Estimated by a model fitted to DFT

ML-predicted r2SCAN+rVV10 predicts that Ti2O(0001) on LiNbO3(11-20) (remark: this method failed a lab check: work of separation) has an interface separation energy of 3.86 J/m². ML-predicted r2SCAN+rVV10 predicts that Fm-3m LaMg3(110) on Fm-3m GdSb(100) has an interface separation energy of 1.67 J/m².